# Approximate values from a learned model for real and hypothetical materials (not simulated directly)

[ML-DFT (r2SCAN)] SmMoN3 (Pna21), (100) surface (remark: 4f levels left out): valence band maximum below the vacuum level = 5.56 eV
[ML-r²SCAN+U] NaTl2MoF6 (Fm-3m), (100) surface: valence band maximum below the vacuum level = 5.09 eV
[ML-r²SCAN+rVV10] As1 Ge3 P3 Sb2 Se11 (011) surface (P21/c): valence band maximum below the vacuum level = 5.37 eV
[ML-r²SCAN+rVV10] Sr2ZnMoO6 (Fm-3m), (110) surface: valence band maximum below the vacuum level = 5.96 eV
[ML-DFT (r2SCAN)] Ca2 Se4 Ti1 (001) surface (Pnma): valence band maximum below the vacuum level = 5.82 eV
[ML-r²SCAN+rVV10] Cd1 Na2 Se4 Si1 (100) surface (Pnma): valence band maximum below the vacuum level = 5.30 eV
[ML-DFT (r2SCAN)] titania (110) surface (I4/m): valence band maximum below the vacuum level = 7.79 eV
[ML-DFT (r2SCAN)] Cr1 Li4 O6 Pa1 (21-3) surface (C2): valence band maximum below the vacuum level = 3.91 eV
[ML-DFT (r2SCAN)] ordered Mg0.2Zn0.8Te (120) surface (I-4): valence band maximum below the vacuum level = 5.55 eV
[ML-DFT (r2SCAN)] C13H15N3O3 (010) surface (Cc): valence band maximum below the vacuum level = 5.24 eV
[ML-DFT (r2SCAN)] Zr2AlFeSb2O12 (R3), (21-31) surface: valence band maximum below the vacuum level = 6.57 eV
[ML-DFT (r2SCAN)] Ge3 Na2 O7 (100) surface (Cmc21): valence band maximum below the vacuum level = 5.85 eV
[ML-DFT (r2SCAN)] NiCuO2 (P4/mmm), (112) surface: valence band maximum below the vacuum level = 5.05 eV
[ML-DFT (r2SCAN)] Cd3 Hf2 Li12 N18 Zr7 (010) surface (Cm): valence band maximum below the vacuum level = 3.84 eV
[ML-DFT (r2SCAN)] Ca2 K1 O6 Ta1 (011) surface (P21/m): valence band maximum below the vacuum level = 3.99 eV
[ML-DFT (r2SCAN)] magnesium polonide (110) surface (F-43m): valence band maximum below the vacuum level = 5.63 eV
[ML-DFT (r2SCAN)] zinc sulphide (11-20) surface (R3m): valence band maximum below the vacuum level = 6.37 eV
[ML-r²SCAN+rVV10] Be3 Co1 Se4 (110) surface (Fm-3m): valence band maximum below the vacuum level = 5.65 eV
[ML-r²SCAN+rVV10] AgMgSiTe3 (C2/m), (40-1) surface: valence band maximum below the vacuum level = 5.22 eV
[ML-r²SCAN+rVV10] CaMgSiS4 (P-1), (102) surface: valence band maximum below the vacuum level = 5.99 eV
[ML-r²SCAN+rVV10] Bi1 Gd1 Se3 (100) surface (Pnma): valence band maximum below the vacuum level = 5.46 eV
[ML-r²SCAN+rVV10] bismuth(III) oxide (10-1) surface (C2/m): valence band maximum below the vacuum level = 4.99 eV
[ML-DFT (r2SCAN)] La1 P3 Zn3 (10-11) surface (P63/m): valence band maximum below the vacuum level = 4.50 eV
[ML-DFT (r2SCAN)] La1 S6 Tl3 (001) surface (I41/amd): valence band maximum below the vacuum level = 5.22 eV